Surrogate-model predictions

Within ML-r2SCAN+rVV10, the TaSb₂(001)/ZnGeN₂(010) interface (remark: this method failed a lab check: work of separation) is found to have a work of separation of 2.78 J/m².
the WC(101̄0)/MgTe₂O₅(010) interface was studied in ML-r2SCAN+rVV10 (remark: this method failed a lab check: work of separation), where its work of separation equals 0.83 J/m².
Within ML-r2SCAN+rVV10, the Nd(0001)/cubic ZnS(110) interface (remark: this method failed a lab check: work of separation) is found to have a work of separation of 1.71 J/m².
the Al(100)/GeS(100) interface was studied in ML-r2SCAN+rVV10 (remark: this method failed a lab check: work of separation), where its work of separation equals 0.57 J/m².
the PaN(100)/Cu(111) interface was studied in ML-r2SCAN+rVV10, where its work of separation equals 2.29 J/m².
the tetragonal MoO₂(101)/InF₃(011̄2) interface was studied in ML-r2SCAN+rVV10 (remark: this method failed a lab check: work of separation), where its work of separation equals 1.82 J/m².
Within ML-r2SCAN+rVV10, Pt(111)/KMgF₃(110) (remark: this method failed a lab check: a work of adhesion's change between two substrates) is found to have a work of separation of 0.52 J/m².
the Mg₃Sb₂(011̄1)/Cs₂Se₃(110) interface was studied in ML-r2SCAN+rVV10, where its work of separation equals 0.65 J/m².
Within ML-r2SCAN+rVV10, Tl(0001)/Ta₂Si(112) (remark: this method has passed no lab check, and failed one on pairs that react) is found to have a work of separation of 1.76 J/m².
the AlB2-type YSi₂(101̄1)/Ti₃AlC₂(0001) interface was studied in ML-r2SCAN+rVV10, where its work of separation equals 3.51 J/m².
the Ti₉Se₂(100)/Nb₃B₄(001) interface was studied in ML-r2SCAN+rVV10, where its work of separation equals 4.48 J/m².
Within ML-r2SCAN+rVV10, the NiSi(001)/TbHg(110) interface is found to have a work of separation of 2.7 J/m².